Machine-learning estimates, not calculations

compound; system; method; remark; thermodynamic +1/0 level above the valence band [eV]
alpha-Al2O3; first-neighbour pair formed by the Cl interstitial and the Sn_Al substitutional defect; ML-HSE06; shallow levels aren't counted; 3.82